Output of a DFT surrogate for materials that may not exist (not first-principles results):

Calculations on AgNdSe2 (R-3m) with ML-r2SCAN and r2SCAN+rVV10 yield a double refraction of 0.116.